# Machine-learning estimates for possibly hypothetical materials

* GaAs/Al<sub>0.1875</sub>In<sub>0.8125</sub>Sb<sub>0.75</sub>P<sub>0.25</sub> heterostructure (substrate: GaAs(001)): ML-HSE06 + SOC (remark: this method failed a lab check) hole barrier from the first layer into the second -0.97 eV
* GaSb/In<sub>0.8125</sub>Al<sub>0.1875</sub>As<sub>0.9375</sub>Sb<sub>0.0625</sub> heterostructure (substrate: GaSb(110)): ML-HSE06 + SOC (remark: this method failed a lab check) hole barrier from the first layer into the second 0.60 eV
* GaAs/GaSb heterostructure (substrate: GaSb(001)): ML-HSE06 + SOC (remark: this method failed a lab check) hole barrier from the first layer into the second -0.23 eV
* GaAsP (P content 6.25%)/ZnCdS (Zn content 18.75%) heterostructure (substrate: Si<sub>0.875</sub>Ge<sub>0.125</sub>(110)): ML-HSE06 + SOC (remark: this method failed a lab check) hole barrier from the first layer into the second 1.42 eV
* Hg<sub>0.25</sub>Cd<sub>0.75</sub>Se<sub>0.0625</sub>Te<sub>0.9375</sub>/ZnMgTe (Zn content 50%) heterostructure (substrate: CdTe(001)): ML-HSE06 + SOC (remark: this method failed a lab check) hole barrier from the first layer into the second 0.34 eV
* InAlAs (In content 56.25%)/AlGaSb (Al content 62.5%) heterostructure (substrate: GaSb(001)): ML-HSE06 + SOC (remark: this method failed a lab check) hole barrier from the first layer into the second -0.45 eV
* SiGe (Ge content 93.75%)/Al<sub>0.0625</sub>Ga<sub>0.9375</sub>P<sub>0.875</sub>Sb<sub>0.125</sub> heterostructure (substrate: Si(001)): ML-HSE06 + SOC (remark: this method failed a lab check) hole barrier from the first layer into the second 0.77 eV
* In0.125Al0.125Ga0.75Sb/InAs on GaSb(001): ML-HSE06 + SOC (remark: this method failed a lab check) hole barrier from the first layer into the second 0.58 eV
* In<sub>0.25</sub>Ga<sub>0.75</sub>As<sub>0.4375</sub>P<sub>0.5625</sub>/GaAsSb (Sb content 6.25%) heterostructure (substrate: Al<sub>0.125</sub>Ga<sub>0.875</sub>P(001)): ML-HSE06 + SOC (remark: this method failed a lab check) hole barrier from the first layer into the second -0.38 eV
* SiSn (Sn content 87.5%)/Si heterostructure (substrate: Si<sub>0.75</sub>Ge<sub>0.25</sub>(001)): ML-HSE06 + SOC (remark: this method failed a lab check) hole barrier from the first layer into the second 1.18 eV
* Si0.09375Ge0.90625/In0.25Al0.5625Ga0.1875As on Ge(110): ML-HSE06 + SOC (remark: this method failed a lab check) hole barrier from the first layer into the second 0.75 eV
* GaAs0.125Sb0.875/Al0.6875Ga0.3125Sb on InP(001): ML-HSE06 + SOC (remark: this method failed a lab check) hole barrier from the first layer into the second 0.21 eV
* AlAs/InGaP (In content 62.5%) heterostructure (substrate: GaAs(110)): ML-HSE06 + SOC (remark: this method failed a lab check) hole barrier from the first layer into the second -0.16 eV
* GeSn (Sn content 12.5%)/SiGe (Ge content 65.625%) heterostructure (substrate: Si<sub>0.5</sub>Ge<sub>0.5</sub>(001)): ML-HSE06 + SOC (remark: this method failed a lab check) hole barrier from the first layer into the second 0.62 eV
* AlP/Ge0.96875Sn0.03125 on InP(001): ML-HSE06 + SOC (remark: this method failed a lab check) hole barrier from the first layer into the second -1.32 eV
* SiGe (Ge content 53.125%)/InAlP (In content 6.25%) heterostructure (substrate: Si(001)): ML-HSE06 + SOC (remark: this method failed a lab check) hole barrier from the first layer into the second 1.21 eV
* SiSn (Sn content 3.125%)/SiGe (Ge content 15.625%) heterostructure (substrate: InP<sub>0.875</sub>Sb<sub>0.125</sub>(001)): ML-HSE06 + SOC (remark: this method failed a lab check) hole barrier from the first layer into the second -0.04 eV
* In<sub>0.25</sub>Ga<sub>0.75</sub>As<sub>0.0625</sub>Sb<sub>0.9375</sub>/InGaSb (In content 43.75%) heterostructure (substrate: GaSb(001)): ML-HSE06 + SOC (remark: this method failed a lab check) hole barrier from the first layer into the second -0.10 eV
* GeSn (Sn content 9.375%)/AlAs heterostructure (substrate: In<sub>0.125</sub>Ga<sub>0.875</sub>P(001)): ML-HSE06 + SOC (remark: this method failed a lab check) hole barrier from the first layer into the second 1.49 eV
* GaAs0.4375Sb0.5625/In0.1875Al0.25Ga0.5625P on InP(001): ML-HSE06 + SOC (remark: this method failed a lab check) hole barrier from the first layer into the second 0.70 eV
* In0.3125Ga0.6875P0.1875Sb0.8125/In0.3125Al0.6875As on InP(001): ML-HSE06 + SOC (remark: this method failed a lab check) hole barrier from the first layer into the second 1.07 eV
* Al0.125Ga0.875As/In0.375Al0.375Ga0.25As on InP(110): ML-HSE06 + SOC (remark: this method failed a lab check) hole barrier from the first layer into the second 0.23 eV
* In<sub>0.3125</sub>Al<sub>0.6875</sub>As<sub>0.9375</sub>P<sub>0.0625</sub>/In<sub>0.625</sub>Al<sub>0.375</sub>As<sub>0.75</sub>Sb<sub>0.25</sub> heterostructure (substrate: InP(110)): ML-HSE06 + SOC (remark: this method failed a lab check) hole barrier from the first layer into the second -0.54 eV
* In<sub>0.875</sub>Ga<sub>0.125</sub>As<sub>0.4375</sub>P<sub>0.5625</sub>/SiGe (Ge content 84.375%) heterostructure (substrate: InP(110)): ML-HSE06 + SOC (remark: this method failed a lab check) hole barrier from the first layer into the second -0.71 eV
* In<sub>0.9375</sub>Al<sub>0.0625</sub>As<sub>0.6875</sub>Sb<sub>0.3125</sub>/InAlAs (In content 50%) heterostructure (substrate: InAs(001)): ML-HSE06 + SOC (remark: this method failed a lab check) hole barrier from the first layer into the second 0.44 eV
* InGaP (In content 12.5%)/GaAsSb (Sb content 37.5%) heterostructure (substrate: In<sub>0.6875</sub>Al<sub>0.3125</sub>P(001)): ML-HSE06 + SOC (remark: this method failed a lab check) hole barrier from the first layer into the second -0.64 eV
* AlGaAs (Al content 93.75%)/InGaP (In content 43.75%) heterostructure (substrate: GaAs(001)): ML-HSE06 + SOC (remark: this method failed a lab check) hole barrier from the first layer into the second -0.06 eV
* InGaAs (In content 37.5%)/In<sub>0.5</sub>Al<sub>0.5</sub>As<sub>0.625</sub>Sb<sub>0.375</sub> heterostructure (substrate: GaAs(001)): ML-HSE06 + SOC (remark: this method failed a lab check) hole barrier from the first layer into the second -0.35 eV
* ZnCdSe (Zn content 68.75%)/ZnS<sub>0.0625</sub>Se<sub>0.4375</sub>Te<sub>0.5</sub> heterostructure (substrate: Zn<sub>0.75</sub>Cd<sub>0.25</sub>Se(001)): ML-HSE06 + SOC (remark: this method failed a lab check) hole barrier from the first layer into the second -0.59 eV
* InAlSb (In content 81.25%)/InAs heterostructure (substrate: MgTe(110)): ML-HSE06 + SOC (remark: this method failed a lab check) hole barrier from the first layer into the second 0.42 eV
* SiGe (Ge content 68.75%)/SiSn (Sn content 3.125%) heterostructure (substrate: GaP(001)): ML-HSE06 + SOC (remark: this method failed a lab check) hole barrier from the first layer into the second 0.60 eV
* InAlAs (In content 43.75%)/InAlAs (In content 25%) heterostructure (substrate: InP(001)): ML-HSE06 + SOC (remark: this method failed a lab check) hole barrier from the first layer into the second 0.02 eV